# Learned estimates of DFT results for possibly hypothetical materials

Calculations on CoSb3C8N8H20F24 [P1] with ML-r²SCAN+rVV10 yield a predicted minimum direct band gap of 1.84 eV. With ML-r²SCAN+rVV10, we obtain for zirconyl carbonate [Pbcm] a predicted minimum direct band gap of 4.11 eV. With ML-r²SCAN+rVV10, we obtain for PbGa3Te4 [C2/m] a predicted minimum direct band gap of 1.13 eV. With ML-r²SCAN, we obtain for Cs2HfCr3O12 [Pna21] a predicted minimum direct band gap of 2.96 eV. Calculations on Nd5As2S10Br [C2/m] with ML-HSE06 (remark: 4f levels left out) yield a predicted minimum direct band gap of 2.95 eV. Calculations on HfSnF7 [P21] with ML-r²SCAN+U yield a predicted minimum direct band gap of 3.50 eV. Calculations on AlZrBO5 [P4/nmm] with ML-r²SCAN yield a predicted minimum direct band gap of 3.84 eV. With ML-r²SCAN+rVV10, we obtain for Mg2(SO4)S [C2/m] a predicted minimum direct band gap of 3.32 eV. With ML-r²SCAN+U, we obtain for Ca2MgGe2O7 [P-421m] a predicted minimum direct band gap of 4.43 eV. Calculations on ScHBrF [P63mc] with ML-HSE06 yield a predicted minimum direct band gap of 4.25 eV. Calculations on KAlO2 [Pbca] with ML-HSE06 yield a predicted minimum direct band gap of 5.84 eV. With ML-r²SCAN+U, we obtain for Ni3SiO5 [P21/c] a predicted minimum direct band gap of 3.38 eV. With ML-r²SCANh, we obtain for Bi2Te3·4H2O [Cm] a predicted minimum direct band gap of 2.17 eV. With ML-HSE06, we obtain for RbK2CeF6 [R3] a predicted minimum direct band gap of 3.98 eV. Calculations on C14H14BrN [P-1] with ML-HSE06 yield a predicted minimum direct band gap of 4.32 eV. Calculations on Pr3Y2ScTe3O18 [P-1] with ML-r²SCAN (remark: 4f levels left out) yield a predicted minimum direct band gap of 3.54 eV. Calculations on Ba2Si2Te [I-42d] with ML-r²SCAN+rVV10 yield a predicted minimum direct band gap of 1.30 eV. With ML-r²SCAN+U, we obtain for V3Ga3Mo4W2O24 [P1] a predicted minimum direct band gap of 1.06 eV. With ML-r²SCAN+rVV10, we obtain for RhAsCl2 [P3m1] a predicted minimum direct band gap of 2.16 eV. With ML-r²SCAN+U, we obtain for CoHfF6 [R-3m] a predicted minimum direct band gap of 4.08 eV. With ML-r²SCAN, we obtain for ordered RbZn0.5Mg0.5F3 [Fm-3m] a predicted minimum direct band gap of 6.64 eV. With ML-r²SCAN+U, we obtain for NiAl2O5 [P21/m] a predicted minimum direct band gap of 1.10 eV. Calculations on germanium ditelluride [I213] with ML-HSE06 yield a predicted minimum direct band gap of 1.36 eV. With ML-GW (G₀W₀@r²SCAN), we obtain for Cs3KIn3BiS8 [C2] a predicted minimum direct band gap of 3.84 eV. With ML-r²SCAN+U, we obtain for Ba3Co4Ge3BiPb2O17 [P-1] a predicted minimum direct band gap of 2.54 eV. Calculations on Fr2LiAmI6 [Fm-3m] with ML-HSE06 yield a predicted minimum direct band gap of 1.53 eV. With ML-r²SCAN+rVV10, we obtain for MgIn2Te2S2 [C2] a predicted minimum direct band gap of 1.74 eV. Calculations on K6H3IF2 [C2/m] with ML-HSE06 yield a predicted minimum direct band gap of 4.85 eV. Calculations on Cs3LaY2Te6 [C2/m] with ML-r²SCAN+rVV10 yield a predicted minimum direct band gap of 2.20 eV. Calculations on PtClBr3 [Cc] with ML-r²SCAN+rVV10 yield a predicted minimum direct band gap of 1.27 eV. Calculations on B18H13N3 [P-1] with ML-HSE06 yield a predicted minimum direct band gap of 4.13 eV. Calculations on Na11CoBiNb3O16 [Cm] with ML-r²SCANh yield a predicted minimum direct band gap of 2.88 eV.